Rough figures, taken from calculations and perturbed at random.

With the approximate DFT-r2SCAN functional, the vacancy formation energy for vacancy-assisted diffusion of substitutional Re on Ag sites in fcc silver (remark: The lowest form has the vacancy as far from the guest as the definition allows, so they may repel, and be kept together only by the definition) works out to about 0.79 eV.
The approximate HSE06 with spin–orbit coupling data give the electron barrier from the first layer into the second for Si/Si₁₋ₓGeₓ (x = 0.34375) grown on Si₀.₆₅₆₂₅Ge₀.₃₄₃₇₅(110) as 0.3 eV.
In this work, the migration barrier (within the (0 0 1) plane) for vacancy-assisted diffusion of substitutional O on N sites in hexagonal boron nitride (q=+2) (remark: The guest and the vacancy have formal charges of one sign, so they may repel, and be kept together only by the definition; At the highest saddle the closed shell isn't the lowest electronic state) at the approximate DFT-HSE06 level is about 6.2 eV.
As for the Pd(111)/TiTe₂(0001) interface, the work of separation with approximate r2SCAN+rVV10 comes out at about 1.7 J/m².
The short answer is that the approximate DFT-HSE06 binding energy (positive if they attract) (between neutral defects) for Cl on S's site next to O on S's site in 2H-MoS2 (P63/mmc) is about 0.23 eV.
The predicted shift of the electron barrier for In substituting for Ge at the interface of amorphous Ti₀.₅₀(Si,Ge)0.50 on Si₀.₅Ge₀.₅ (plane 1, site 4, 3 Ti and 3 Si neighbors, wide sample 4), using approximate HSE06 (VASP, unrelaxed, spin orbit: False), is -0.1 eV.
Modelling Ba at the Hf position neighboring Li in an interstitial position in monoclinic hafnia (P2₁/c) (remark: at or just beyond a band edge in HSE06) with approximate PBE0, one finds that the transition level below conduction band (-1/-3) is 0.67 eV.
As for B for Si in plane 3 (site 2, with 4 Si as neighbours) at a contact of amorphous Ti0.50Si0.50 on Si, sample 10, the segregation energy from the bulk with approximate r2SCAN (Ansatz, unrelaxed) comes out at -0.37 eV.
This section concerns monolayer PtTeSe stacked on monolayer WSi₂N₄ (remark: this method failed a lab check: barrier for holes), whose hole barrier from the lower sheet into the upper in approximate r2SCAN+rVV10 with HSE06 band edges is about 0.00 eV.
Our approximate DFT-HSE06 estimate of the binding energy (positive if they attract) (Ge_Si(0) + Zn_Si(-1) → Ge_Si–Zn_Si(-1)) for substitutional Ge neighboring substitutional Zn in diamond cubic silicon (Fd3̄m) is 0.2 eV.
Note that the approximate HSE06 with spin–orbit coupling hole barrier from the first layer into the second for Al0.3125Ga0.6875As/GaAs on GaP0.75Sb0.25(001) is about -0.3 eV.
Here the segregation energy (from the interior of Al0.25Ga0.75As) for interstitial Cu at the Al₀.₂₅Ga₀.₇₅As/GaAs(001) interface (1.56×10¹⁴ atoms/cm²) is given by approximate DFT-HSE06 as 0.00 eV.
For the shift of the band offsets (GaAs less Ge) for C in place of Ge at the interface of GaAs on Ge(001) (0.78×10¹⁴ per cm²), the approximate DFT-r2SCAN value is about 0.0 eV.
Within the approximate DFT-HSE06 approximation, the migration barrier (within the (0 0 1) plane) for Co interstitial migration in bulk 2H-tungsten disulfide (q=0, unpaired electrons: 1) takes the value about 0.84 eV.
If approximate r2SCAN (Ansatz, on a learned potential's structure, mesh ang: 32) is used for the Ru (101̄1) GB in a 2× supercell with C at both interstitial site 3 and the large-volume substitutional site, the resulting segregation energy per defect is 0.06 eV.
What does approximate DFT-r2SCAN give for the binding energy (positive if they attract) (C_O(+4) + Si_Ga(+1) → C_O–Si_Ga(+5)) of C at the O position neighboring Si at the Ga position in β-gallium(III) oxide (C2/m) (remark: C_O–Si_Ga(+5) may not be converged)? about -0.98 eV.
